Estimates, from a fitted model

Columns: ML-estimated linear expansion coefficient [10⁻⁶ K⁻¹]; ML-estimated Debye θ [kelvin]
BaIn$_2$GeSe$_6$ | 11.2, 191
Ba$_5$Zr$_2$N$_6$ | 11.6, 258
LuBr$_3$ | 22.3, 136
Cs$_2$Mg$_3$Sn$_2$I$_6$Cl$_6$ | 26.9, 138
ScS3 | 12.7, 337
Mg2Ge0.15Sn0.85 [Fm-3m] | 16.3, 363
Al$_{0.8742}$Sn$_{0.0558}$Ga$_2$ | 20.1, 282
PtC | 9.4, 319